Estimates, from a fitted model

ML-estimated thermal conductivity [W/(m K)]:
GaSc6Te2: 3.01
Fe2LaClO4: 4.28
VGeS3: 3.44
GaBiBr6: 0.471
K3SbS3: 1.06
ZnMgSi2O6: 4.91
ZrP3: 10.6
YCsF4: 1.89
K3Sr10P6F5: 1.35
Ni2BaO3: 3.60
V2Zn3O2: 4.04
Fe0.73Mn0.27N: 23.3
Al2SiS: 12.5
CaIrS3: 3.33
MoNiCrP4: 5.5
BaEu2Se3.8S0.2: 1.13
SePd2S6: 9.0
Y2S0.6O2.4: 8.1
FeCo0.01Cu0.99Sb: 13.5
CuNa2SN4O15: 1.74
KSbO2: 2.01
CrTe2Cu: 1.37
Cs3Dy2Ag2BiTe7: 0.342
Gd2FeMnO6: 2.74